tetragonal Y10C3Pb4 [I4/mmm, No. 139] was studied in ML-r²SCAN+rVV10, where its wavelength (dip in reflectance) equals 468 nm.
tetragonal CoNi2AuN [P4/mmm, No. 123] was studied in ML-DFT-r2SCAN, where its wavelength (dip in reflectance) equals 442 nm.
tetragonal CaMgBi2 [I4/mmm, No. 139] was studied in ML-r²SCAN+rVV10, where its wavelength (dip in reflectance) equals 695 nm.
Within ML-DFT-r2SCAN, tetragonal CaNi4Ga8 [I4/mmm, No. 139] is found to have a wavelength (dip in reflectance) of 537 nm.
orthorhombic RhHf5 [Pmma, No. 51] was studied in ML-DFT-r2SCAN, where its wavelength (dip in reflectance) equals 495 nm.
Within ML-DFT-r2SCAN, Mg2Pd6SnB [P2/m] is found to have a wavelength (dip in reflectance) of 592 nm.
Within ML-DFT-r2SCAN, tetragonal ordered Nb0.5Ta0.5Ir [I4/mmm, No. 139] is found to have a wavelength (dip in reflectance) of 741 nm.
Within ML-DFT-r2SCAN, ScMgLa4In2 [P4/mmm] is found to have a wavelength (dip in reflectance) of 553 nm.
Within ML-DFT-r2SCAN, monoclinic GaCu3O2 [Pc, No. 7] is found to have a wavelength (dip in reflectance) of 479 nm.
Within ML-r²SCAN+rVV10, monoclinic Y5NbSe4 [C2/m, No. 12] is found to have a wavelength (dip in reflectance) of 428 nm.
tetragonal TbPtGa6 [P4/mmm, No. 123] was studied in ML-DFT-r2SCAN, where its wavelength (dip in reflectance) equals 600 nm.
Y4Pt2In5 [P2/m] was studied in ML-DFT-r2SCAN, where its wavelength (dip in reflectance) equals 425 nm.